Estimates from a network trained on simulations for possibly hypothetical materials (not first-principles results).

Crystal	Functional	Schottky barrier to the conduction band [eV]
Sb (0001) coating on LaOCl (001)	ML-r2SCAN+rVV10 with HSE06 band edges	2.0
Rh(111) on Zr-ended CaZrO3(010) (orthorhombic perovskite structure)	ML-r2SCAN+rVV10 with HSE06 band edges	2.7
AgMg (110) coating on diamond-type C (110)	ML-r2SCAN+rVV10 with HSE06 band edges	4.1
RuAl (110) coating on AlPO4 (10−12)	ML-r2SCAN+rVV10 with HSE06 band edges	2.9
Sb(0001) on Si-ended La2SiO5(010) (X1 oxyorthosilicate structure)	ML-r2SCAN+rVV10 with HSE06 band edges	2.8
CuZn (110) coating on CuAlO2 (01−12)	ML-r2SCAN+rVV10 with HSE06 band edges	1.7
In (101) coating on LaScO3 (100)	ML-r2SCAN+rVV10 with HSE06 band edges	2.1
Bi (0001) coating on BeO (10−10)	ML-r2SCAN+rVV10 with HSE06 band edges	5.3
Mo (110) coating on YPO4 (100)	ML-r2SCAN+rVV10 with HSE06 band edges	3.3
Zn (0001) coating on LaInO3 (010)	ML-r2SCAN+rVV10 with HSE06 band edges	1.5
Ru(0001) on SiC(110) (zinc blende structure)	ML-r2SCAN+rVV10 with HSE06 band edges	0.8
Ni (001) coating on bixbyite-type In2O3 (110)	ML-r2SCAN+rVV10 with HSE06 band edges	-0.2